Machine-learning estimates, not calculations

Crystal  Functional  Remark  Interfacial work of separation [J m-2]
tetragonal SrGa₄ (112)/CsCl-type YbIn (111) interface  surrogate r2SCAN+rVV10  -  1.7
tetragonal ZrH₂ (101)/tetragonal BaTiO₃ (110) interface  surrogate r2SCAN+rVV10  this method failed a lab check: work of separation  1.5
MoSi2-type OsAl₂ (001)/hexagonal MoTe₂ (0001) interface  surrogate r2SCAN+rVV10  -  0.9
Fd-3m MgCu2(100) on P213 PtAl(100)  surrogate r2SCAN+rVV10  -  3.1